Machine-learning estimates for real and hypothetical materials (not calculations):

ML-r2SCAN gives Bi3CO2 (No. 164) a mean atomic volume of 20 A^3/atom.